Estimates from a network trained on simulations for real and hypothetical materials (not first-principles results)

[an ML model of a dielectric-dependent hybrid + spin-orbit coupling] SrZr0.75Ge0.25O3/PbSnO3 on PbSnO3(001) (remark: this method failed a lab check): ΔE_v (SrZr0.75Ge0.25O3 relative to PbSnO3) = -1.01 eV